Estimates, from a fitted model

For each compound: ML-estimated electron effective mass [free electron masses]; ML-estimated bulk modulus [GPa]; ML-estimated heat of formation [eV per atom]
Al2Fe2.24Co0.76Si3 | 1.62, 163, -0.40
La10Se19 | 0.384, 70, -1.98
Sr0.5Zn0.5Se | 0.254, 48.4, -1.53
KBeSb | 0.453, 31.2, -0.32
Pb0.95Sn0.05S | 0.094, 52, -0.50
CaBiClTe2 | 0.194, 31.8, -1.15
HgHo2Se4 | 0.150, 63, -1.56
Cs6Cd3Si3As8 | 0.51, 21.4, -0.50
cubic Cd1.45In1.1Sn0.36Si0.09O4 (#227) | 0.217, 159, -1.72
trigonal YSeBr (#156) | 0.77, 25.8, -2.17
H0.98Au0.02 | 1.92, 1.77, 0.19
Cd1.15In1.649La0.051Sn0.15O4 | 0.226, 156, -1.76
ZnGa8Te3S10 | 0.51, 44.3, -0.87
SrTe0.94S0.06 | 0.385, 38.2, -1.99
Cu2Re3S6 | 1.84, 87, -0.49
SmO2 | 0.96, 167, -3.27